{"compound": "C20H26Br6N6O4Pu", "space_group": "P-1", "method": "ML-r2SCAN+rVV10", "formation energy [eV atom⁻¹]": -0.34}
{"compound": "AgHg2GaS4", "space_group": "I-42m", "system": "Li substituting for Hg (Li_Hg)", "method": "ML-r2SCAN with HSE06 band edges", "remark": "further charges may be stable", "(-1/0) defect level above the top of the valence band [eV]": 0.04}
{"compound": "InxGa1−xSb (x = 0.0625)/In0.0625Al0.9375As0.5Sb0.5 heterojunction, coherently strained to (001)-oriented InAs", "method": "ML-HSE06 + SOC", "remark": "this method failed a lab check", "valence band offset (In0.0625Ga0.9375Sb relative to In0.0625Al0.9375As0.5Sb0.5) [eV]": 0.66}
{"compound": "ZnAu4Ni4", "space_group": "Cmmm", "method": "ML-r2SCAN meta-GGA", "predicted VBM–CBM gap [eV]": 0.00}